| Crystal | Symmetry | System | Method | Remark | Result |
|---|---|---|---|---|---|
| β-Ga2O3/β-AlInxGa1−xO3 (x = 0.25) heterojunction, strained to β-AlGaO3 (010) | - | - | an ML model of a dielectric-dependent hybrid + spin-orbit coupling | this method failed a lab check | hole barrier from the first layer into the second 0.06 eV |
| Sb | R-3m | dilute Ti solute | ML-r²SCAN+rVV10 | - | heat of solution from its element 0.70 eV |
| Ir(100)/single-layer HfS2 | - | - | ML-r²SCAN+rVV10 with HSE06 band edges | this method failed a lab check | electron barrier 0.67 eV |
| Rh(111) bonded to Ru-terminated RuSi(111) (caesium chloride structure) | - | - | ML-r²SCAN+rVV10 | this method failed a lab check | work of separation 4.30 J/m² |
| CsSrHf6N9 | C2, No. 5 | - | ML-DFT (r2SCAN) | - | bulk modulus 120 GPa |
| Ta4InB2S | P-6m2, No. 187 | - | ML-DFT (r2SCAN) | - | plasma frequency 3.90 eV |
| BaF2(111) on a LaSeF(10-10) substrate | - | - | ML-r²SCAN+rVV10 with HSE06 band edges | - | valence offset (film less substrate) -4.29 eV |
| NiGe(011) grown on GaAs(110) | - | - | ML-r²SCAN+rVV10 | this method failed a lab check | work of separation 1.24 J/m² |
| LiO2 (lithium superoxide) | Immm, No. 71 | - | ML-DFT (r2SCAN) | - | shear modulus 27.6 GPa |
| Zn5CuIn2 | Pbam, No. 55 | - | ML-DFT (r2SCAN) | - | estimated band gap 0.00 eV |
| LiY2CuSe4 | Pmc21, No. 26 | - | ML-G0W0 with spin-orbit coupling | - | estimated band gap 2.32 eV |
| Na3OCl(110) on a CuInSe2(110) substrate | - | - | ML-r²SCAN+rVV10 with HSE06 band edges | - | valence offset (film less substrate) -0.91 eV |